These calculated values have been blurred a little, so none is exact

approximate HSE gives interstitial N in wurtzite GaN in P63mc a transition level above valence band (+3/+2) of -0.51 eV. approximate HSE predicts that Ca(Hf)–Li(i) in m-hafnium dioxide (remark: at or just beyond a band edge in HSE06) has a transition level below conduction band (-1/-2) of 0.2 eV. approximate HSE predicts that a C(O) center in hexagonal lanthanum(III) oxide in P-3m1 has a transition level above valence band (0/-1) of 3.17 eV. approximate HSE gives B(Al)–Y(Al) in aluminum nitride a binding energy (positive if they attract) (B_Al(0) + Y_Al(0) → B_Al–Y_Al(0)) of 0 eV.